# Machine-learning estimates for possibly hypothetical materials (not calculations)

When largely disordered Ge3Ti on amorphous Al2O3 is calculated with ML-r²SCAN (remark: a learned potential made the glass), the unrelaxed work of separation is 1.18 J/m².
When Si–Ti–O glass (20.7 at.% Si, 12.7 at.% Ti and 66.7 at.% O) is calculated with ML-r²SCAN with HSE06's shift (remark: a learned potential made the glass; this method failed a lab check), the predicted Tauc gap is 4.70 eV.
When a NiHf3Se6(0001) slab in #182 is calculated with ML-r²SCAN, the work function is 4.77 eV.
We ran ML-BEEF-vdW, on RPBE's structures on a TaCO4(110) slab in #1 and found that its adsorption energy of O by BEEF-vdW is 1.92 eV.
When glassy FeMoP (atomic ratio Fe:Mo:P = 78:18:4) is calculated with ML-r²SCAN (remark: a learned potential made the glass; the modulus is about 15% above a fully relaxed glass's), the Young's modulus is 150 GPa.
When an Al3SbTe6(0001) slab in #163 is calculated with ML-r²SCAN+D4, the ionization potential is 5.34 eV.
When a Mg2Ti13Cd6O6(110) slab in #44 is calculated with ML-r²SCAN+rVV10, the surface energy is 1.52 J/m².
We ran ML-r²SCAN+rVV10 on bilayer 1T-TaTe2 (remark: this method failed a lab check) and found that its work of separation is 0.377 J/m².
We ran ML-r²SCAN+U+rVV10 on MgTiCl6 in #162 and found that its predicted band gap is 2.35 eV.
When Ti3TeSe5 in #156 is calculated with ML-r²SCAN, the shear modulus is 18.1 GPa.
We ran ML-r²SCAN with HSE06 band edges on BAs(110) covered by Pd2B (remark: this method failed a lab check) and found that its electron barrier is 1.43 eV.
We ran ML-HSE06 on a learned potential's paths on Cu vacancy (V_{Cu}) diffusion in Cu4CaP10 in #160 (ion charge: 1, path: the easiest) and found that its migration barrier is 1.03 eV.